Machine-learning estimates, not calculations

Co2MnSi(111) [Fm-3m] on top of Sb(0001) [R-3m] by ML-r2SCAN+rVV10 → work of separation 2.36 J/m²
Th(100) [Fm-3m] on top of KTbS2(10-14) [R-3m] by ML-r2SCAN+rVV10 (remark: this method failed a lab check: work of separation) → work of separation 1.37 J/m²